Please note that all values here are machine-learned estimates of the indicated method's results, not actual calculations or measurements. Some random noise has been added.

Evaluating the dopant segregation energy (positive if the dopant prefers the semiconductor interior to every interface site) for substitutional Bi on the Si site sitting between the Mo2C (ζ-Fe2N type) film and the SiGe(001) surface (remark: an idealized interface) with ML-estimated r2SCAN gives -0.74 eV.
The ML-estimated HSE06 binding energy (cost of moving the two defects far apart, all species neutral) for the 1NN complex of one P atom in place of a host C atom with vanadium occupying one Si site in 4H-SiC is about 1.1 eV.
If ML-estimated r2SCAN+rVV10 is used for Sn(100) deposited over a sheet density of 5.7e14 Cl atoms per cm² on lithium niobate-type LiNbO3(11-20) (remark: this method failed a lab check: a work of adhesion's change between two substrates), the resulting relaxed film-substrate work of separation is about 0.8 J/m2.
Modelling germanium containing the La-on-Ge substitution and substitutional vanadium on the Ge site as nearest neighbours with ML-estimated HSE06, one finds that the binding energy (neutral pair relative to its separate neutral parts, positive if bound) is 2.4 eV.
Turning to Cr(110) deposited over F at an areal density of 8.7 nm^-2 on rock salt-type TaN(001) (remark: not checked against measurements), the ML-estimated r2SCAN work of separation amounts to 1.00 J/m².
